Estimated by a model fitted to DFT

[ML-r²SCAN+rVV10] film of cubic Ni (100) on cubic Mo3Si (100): separation work = 5.23 J/m^2
[ML-r²SCAN+rVV10] film of cubic VIr3 (110) on cubic LaNi2 (100): separation work = 4.09 J/m^2
[ML-r²SCAN+rVV10] Pnma YScO3(100) on R3m MoS2(0001): separation work = 0.45 J/m^2
[ML-r²SCAN+rVV10] I4/m Ti5Te4(100) on P-3m1 Cs2PtC2(10-10) (remark: this method failed a lab check: work of separation): separation work = 0.31 J/m^2
[ML-r²SCAN+rVV10] Fm-3m CaO(100) on I-42d AgGaSe2(103): separation work = 0.53 J/m^2
[ML-r²SCAN+rVV10] film of hexagonal Mg (10-10) on cubic ZnSe (111)B (remark: this method failed a lab check: work of separation): separation work = 1.06 J/m^2
[ML-r²SCAN+rVV10] film of monoclinic Co2Al9 (001) on orthorhombic LaAsTe (101) (remark: this method failed a lab check: work of separation): separation work = 0.99 J/m^2
[ML-r²SCAN+rVV10] film of orthorhombic Pd2B (110) on tetragonal NbPd3 (101): separation work = 3.78 J/m^2
[ML-r²SCAN+rVV10] Pm-3m VRh3(110) on Pca21 ZrO2(110) (remark: this method failed a lab check: work of separation): separation work = 2.72 J/m^2
[ML-r²SCAN+rVV10] film of orthorhombic CuTe (001) on cubic GeTe (110) (remark: this method failed a lab check: work of separation): separation work = 0.32 J/m^2
[ML-r²SCAN+rVV10] film of tetragonal VNi3 (101) on monoclinic Y2Si2O7 (110) (remark: this method failed a lab check: work of separation): separation work = 1.94 J/m^2
[ML-r²SCAN+rVV10] Na (110) on top of RuB2 (110) (ruthenium diboride type) (remark: this method has passed no lab check, and failed one on pairs that react): ideal work of separation (W_sep) = 1.79 J/m^2